Machine-learning estimates, not calculations

Calculations on an In dopant on an Al site complexed with a Sn dopant on an Al site in aluminum nitride (AlN) with surrogate hybrid DFT (HSE06) yield a pair binding energy (positive means attraction) for (In_Al-Sn_Al)• from In_Al× + Sn_Al• of -0.04 eV.

With ML-predicted hybrid DFT (HSE06), we obtain for substitutional Mg complexed with substitutional Pt in cubic diamond (carbon) a pair binding energy (positive means attraction) for neutral defects of 6.3 eV.

Calculations on a Mo dopant on an Al site complexed with a F interstitial in sapphire (alumina) with ML-estimated hybrid DFT (HSE06) yield a pair binding energy (positive means attraction) for neutral defects of 3.53 eV.

Calculations on B on Ge's site next to interstitial Fe in diamond-cubic Ge (space group Fd-3m) with ML-estimated hybrid DFT (HSE06) yield a pair binding energy (positive means attraction) for neutral defects of 0.94 eV.